Surrogate-model predictions for materials that may not exist:

When amorphous Co63Si37 oxide is calculated with ML-r2SCAN+rVV10 (remark: a learned potential made the glass), the Young modulus is 74 GPa.

We ran ML-r2SCAN+rVV10 on amorphous Hf91Li9 oxide (remark: a learned potential made the glass) and found that its Young modulus is 146 GPa.

We ran ML-r2SCAN+rVV10 on C0.71H0.29 glass (density 2.341 g/cm³) (remark: a learned potential made the glass) and found that its Young modulus is 310 GPa.

When Si0.9Y0.1OxNy glass (N/(N+O) = 0.16) is calculated with ML-r2SCAN+rVV10 (remark: a learned potential made the glass), the Young modulus is 91 GPa.

When Sb26Se70Si4 glass is calculated with ML-r2SCAN+rVV10 (remark: a learned potential made the glass), the Young modulus is 17.9 GPa.

We ran ML-r2SCAN meta-GGA on non-crystalline B17Co79Fe4 (remark: a learned potential made the glass; the modulus is about 15% above a fully relaxed glass's) and found that its Young modulus is 172 GPa.

We ran ML-r2SCAN+rVV10 on Al0.53Si0.33La0.14OxNy glass (N/(N+O) = 0.32) (remark: a learned potential made the glass) and found that its Young modulus is 138 GPa.

When B0.6P0.27Sr0.13O1.705 glass is calculated with ML-r2SCAN+rVV10 (remark: a learned potential made the glass), the Young modulus is 44.9 GPa.

We ran ML-r2SCAN+rVV10 on Hf0.57Sr0.2Si0.13Zr0.1O1.8 glass (remark: a learned potential made the glass) and found that its Young modulus is 108 GPa.

When B22H39O11Sr28 glass (density 2.435 g/cm³) is calculated with ML-r2SCAN+rVV10 (remark: a learned potential made the glass), the Young modulus is 83 GPa.

When Sc0.5P0.5O2 glass is calculated with ML-r2SCAN+rVV10 (remark: a learned potential made the glass), the Young modulus is 77 GPa.

When non-crystalline B18Co15Fe59P8 is calculated with ML-r2SCAN meta-GGA (remark: a learned potential made the glass; the modulus is about 15% above a fully relaxed glass's), the Young modulus is 171 GPa.

When La0.77Hf0.23O1.615 glass is calculated with ML-r2SCAN+rVV10 (remark: a learned potential made the glass), the Young modulus is 88 GPa.

When amorphous Zr62Hf24Si14 oxynitride with 32% N is calculated with ML-r2SCAN+rVV10 (remark: a learned potential made the glass), the Young modulus is 145 GPa.

When Si0.75La0.25OxNy glass (N/(N+O) = 0.15) is calculated with ML-r2SCAN+rVV10 (remark: a learned potential made the glass), the Young modulus is 85 GPa.

We ran ML-r2SCAN+rVV10 on Si0.68La0.24Al0.08O1.84 glass (remark: a learned potential made the glass) and found that its Young modulus is 70 GPa.